Learned estimates of DFT results for known or invented materials (not first-principles results).

RhYSi2 (Cmcm) was studied in ML-DFT (r2SCAN), where its phonon-limited resistivity at 300 K equals 25.8 μΩ cm.

The neutral oxygen vacancy (Vac_O) in VGaO4 (C2/m) (O-rich) was studied in ML-DFT (r2SCAN), where its formation energy equals 3.23 eV.

Within ML-DFT (r2SCAN), Sn2NiCo2 (Pmma) is found to have an estimated band gap of 0.00 eV.

Within ML-DFT (r2SCAN), NaB3CN2 (C222) is found to have a formation energy of -0.80 eV/atom.

NpY3Na3S8 (R-3m) was studied in ML-DFT (r2SCAN), where its mean electron effective mass equals 3.9 m_e.

the hexagonal perovskite Ba5Ta4O15 (0001)/rhombohedral NiTiO3 (0001) interface was studied in ML-r2SCAN+rVV10 with HSE06 band edges, where its valence offset (film less substrate) equals -0.75 eV.

the AgBRhO6(100) surface (Pc) was studied in an ML model of the study of adsorption in HSE06+D4 (starting from r2SCAN+rVV10's structures), where its adsorption energy of CO by HSE06+D4 equals -1.07 eV.

Within ML-r2SCAN+rVV10 with HSE06 band edges, Cl vacancy in GaTeCl (Pnnm) (remark: further charges may be stable) is found to have a transition level above valence band (+1/0) of 1.52 eV.

glassy La–Ti–Zr–O (16.6 at.% La, 9.7 at.% Ti, 9.7 at.% Zr and 63.9 at.% O) was studied in ML-r2SCAN+rVV10 (remark: a learned potential made the glass), where its formation energy equals -3.67 eV/atom.

glassy W–Hf–O–N (24.1 at.% W, 8 at.% Hf, 27.2 at.% O and 40.7 at.% N) was studied in ML-r2SCAN with HSE06's shift (remark: a learned potential made the glass; this method failed a lab check), where its estimated Tauc gap equals 2.84 eV.

Within ML-DFT (r2SCAN), a pair of Ag_Pt and Pt_Ag antisite defects in AgPtCa (Pnma) (charge: 0) is found to have an energy to exchange two nearby atoms of 0.24 eV.

Within ML-hybrid DFT (HSE06), Ce8Ba3GeAsS17 (P-3m1) is found to have an estimated band gap of 0.25 eV.